Estimated by a model fitted to DFT

formula & symmetry & case & functional & remark & result \\
\hline
4H-SiC & P6_3mc & (Au_C + Ga_C) complex & ML-estimated HSE06 hybrid DFT & - & Eb for EF at the CBM (positive if bound) -0.6 eV \\
h-BN & - & (Cd_B + Hf_B) complex & ML-HSE06 hybrid DFT & shallow levels aren't counted & (−/2−) charge transition level above the VBM 5.08 eV \\
MgO & Fm-3m & I on O's site next to a vacancy of O & ML-HSE06 hybrid DFT & shallow levels aren't counted & (2+/+) charge transition level above the VBM 3.33 eV \\
corundum Al2O3 & R-3c & S hopping between interstitial positions, q=0 & ML-HSE06 hybrid DFT & - & migration barrier 1.49 eV \\